amorphous cesium-antimony-sulfur (29 at.% Cs, 8 at.% Sb and 63 at.% S) was studied in ML-r2SCAN+rVV10 (remark: a learned potential made the glass), where its volumetric mass density equals 3.45 g/cm^3.

Within ML-r2SCAN on a learned potential's paths, oxygen diffusion via vacancies in ordered Ti0.25Zr0.75O2 (No. 121) (ion charge: -2, path: the easiest) is found to have a barrier height for migration of 0.48 eV.

PtRuIn5 (No. 123) was studied in ML-r2SCAN, where its unscreened plasma frequency equals 5.31 eV.

KCu3Sn2O6 (No. 194) was studied in ML-HSE06, where its estimated energy band gap equals 1.94 eV.

amorphous SiO2/HfO2 with an oxide layer of 75% Ce and 25% Th was studied in ML-r2SCAN (remark: a learned potential made the glass; this method failed a lab check; the HfO2 is largely crystalline), where its V_t shift equals -0.470 V.

Within ML-r2SCAN, Fe6CSb2 (No. 164) is found to have an estimated energy band gap of 0.00 eV.

Within ML-r2SCAN with HSE06 band edges, AlAs(110) covered by MoAl5 (remark: this method failed a lab check) is found to have an n-type Schottky barrier height of 0.77 eV.

the LiNdTiO4(201) surface (No. 129) was studied in ML-r2SCAN, where its surface energy equals 1.07 J m-2.

Within ML-r2SCAN+rVV10, amorphous Sb21Si21S58 (remark: a learned potential made the glass) is found to have a volumetric mass density of 2.89 g/cm^3.

Within ML-r2SCAN+rVV10, 2L-Ta2PtSe6 (remark: this method failed a lab check) is found to have a reversible work of separation per unit interface area of 0.343 J m-2.

Within ML-r2SCAN, SmPd2As2 (I4/mmm) is found to have an unscreened plasma frequency of 4.45 eV.

Within ML-r2SCAN+rVV10, amorphous germanium-antimony-tellurium-selenium (14 at.% Ge, 32 at.% Sb, 22 at.% Te and 32 at.% Se) (remark: a learned potential made the glass) is found to have a formation energy E_f of -0.07 eV atom⁻¹.